orthorhombic AlLaSi<sub>2</sub> (space group Cmcm), neutral V<sub>Al</sub> defect, Al-rich / ML-r2SCAN meta-GGA / defect formation energy: 0.74 eV
Rh(001) on Ti-ended Ti2GaC(0001) (211 MAX structure) / ML-r2SCAN+rVV10 (remark: this method failed a lab check) / work of separation: 6.38 J/m²
monoclinic MnCa<sub>2</sub>S<sub>3</sub>O<sub>12</sub> (space group C2/m) / ML-r2SCAN+U / static permittivity: 8.5
amorphous Si<sub>0.536</sub>C<sub>0.216</sub>N<sub>0.247</sub>:H (3 at.% H, density 2.497 g/cm³) / ML-r2SCAN+rVV10 (remark: a learned potential made the glass) / formation energy: -0.24 eV/atom
SrZn2TeO6 (space group P21) / ML-r2SCAN meta-GGA / hole mass: 6.4 m_e
cubic PtCs<sub>2</sub>H<sub>6</sub> (space group Fm-3m) / ML-r2SCAN meta-GGA / mean electron mass: 0.86 m_e
tetragonal ZnNaP (space group P4/nmm), Na<sub>Zn</sub> defect / ML-DD-RSH-CAM (remark: further charges may be stable) / transition level above valence band (0/-1): 0.01 eV
triclinic C<sub>6</sub>H<sub>16</sub>FeBr<sub>2</sub>O<sub>6</sub>P<sub>2</sub> (space group P-1) / ML-r2SCAN+rVV10 / mean electron mass: 33 m_e
P3121 BeF2(10-11) on P42/nmc HfO2(100) / ML-r2SCAN+rVV10 with HSE06 band edges / valence offset (film less substrate): -3.80 eV
orthorhombic Al<sub>8</sub>Fe<sub>2</sub>La(001) surface (space group Pbam) / ML-r2SCAN meta-GGA / work function: 3.62 eV
Mo<sub>3</sub>Os/GaP(100) / ML-r2SCAN meta-GGA / interface energy: 1.11 J/m²
orthorhombic AlAgTeSe (space group I2<sub>1</sub>2<sub>1</sub>2<sub>1</sub>), N<sub>Se</sub> defect / ML-r2SCAN+rVV10 with HSE06 band edges (remark: further charges may be stable) / transition level above valence band (0/-1): 0.14 eV
rhombohedral AsSCl (space group R3m) / ML-HSE06+D3 / electronic permittivity: 6.44
orthorhombic IrNi<sub>14</sub>Co(001) surface (space group Amm2) / ML-r2SCAN meta-GGA / surface energy: 2.36 J/m2
monolayer GaS/As(0001) / ML-r2SCAN+rVV10 with HSE06 band edges (remark: this method failed a lab check) / electron barrier: 0.76 eV
cubic SiSnC<sub>3</sub>(100) surface (space group F-43m), from the bulk band edges / ML-r2SCAN meta-GGA / ionization energy: 5.04 eV
ScWN3 (space group P21/m), interstitial N / ML-HSE06 hybrid DFT (remark: further charges may be stable) / transition level above valence band (0/-1): 1.85 eV
amorphous Ga38Si20Sb9Te20As13 / ML-r2SCAN+D3 (remark: a learned potential made the glass) / formation energy: -0.18 eV/atom
monoclinic Cu<sub>3</sub>NiO<sub>9</sub>P<sub>2</sub> (space group P2<sub>1</sub>/c) / ML-HSE06 hybrid DFT / electronic permittivity: 3.51
monoclinic LaBO<sub>3</sub> (lanthanum borate) (space group P2<sub>1</sub>/m), C<sub>O</sub> defect / ML-r2SCAN with HSE06 band edges (remark: further charges may be stable) / transition level above valence band (0/-1): 3.10 eV
amorphous Ta54Ti25Sb21 oxynitride with 41% N / ML-r2SCAN meta-GGA (remark: a learned potential made the glass) / static dielectric constant: 26.6
amorphous Al56Si27La17 oxynitride with 50% N / ML-r2SCAN+rVV10 (remark: a learned potential made the glass) / density: 3.84 g/cm³
trigonal La<sub>3</sub>SrS<sub>2</sub>N<sub>6</sub>(11-21) surface (space group P3) / ML-r2SCAN meta-GGA / work function: 2.98 eV
monoclinic BiCuPd<sub>4</sub>(100) surface (space group C2/m) / ML-RPBE / adsorption energy of H by RPBE: -0.17 eV
amorphous Si<sub>15.9</sub>Al<sub>14.7</sub>La<sub>10.2</sub>O<sub>39</sub>N<sub>20.1</sub> / ML-HSE06 hybrid DFT (remark: a learned potential made the glass) / estimated gap with tail states: 4.13 eV
R-3m PdCoO2(01-12) on Fm-3m PtSn2(111) / ML-r2SCAN+rVV10 (remark: this method failed a lab check) / work of separation: 1.30 J/m²
rhombohedral Ga<sub>2</sub>Te<sub>3</sub> (gallium(III) telluride) (space group R-3c) / ML-r2SCAN+rVV10 / shear modulus: 18.0 GPa
RuAl on Si(001) / ML-r2SCAN with HSE06 band edges (remark: this method failed a lab check) / electron barrier: 0.63 eV
amorphous Ta71Ti22Y7 oxide / ML-r2SCAN with HSE06's shift (remark: a learned potential made the glass; this method failed a lab check) / estimated Tauc gap: 4.42 eV
orthorhombic Ba<sub>2</sub>GeN (space group Pnma), neutral V<sub>N</sub> defect, N-rich / ML-r2SCAN meta-GGA / defect formation energy: 0.92 eV
tetragonal Zn<sub>4</sub>W (space group I4/m), Zn and W on each other's sites, charge: 0 / ML-r2SCAN meta-GGA / energy to exchange two nearby atoms: 1.74 eV
amorphous Al<sub>14.1</sub>Si<sub>12.9</sub>Zr<sub>7.3</sub>Hf<sub>6.1</sub>O<sub>31.6</sub>N<sub>28</sub> / ML-r2SCAN+rVV10 (remark: a learned potential made the glass) / density: 4.74 g/cm³